# Approximate values from a learned model (not first-principles results)

* TiPb2O5(10-1) surface in #7: ML-r2SCAN+rVV10 surface energy 0.93 J/m2
* V2AlO6(101) surface in #136, from the bulk band edges: ML-HSE ionization energy 7.55 eV
* Si2Pb2CN3 in #111: ML-r²SCAN shear modulus 41.1 GPa
* AuZn(110)/Cu3TaSe4(110) contact: ML-r2SCAN+rVV10 with HSE06 band edges (remark: this method failed a lab check) electron barrier 1.23 eV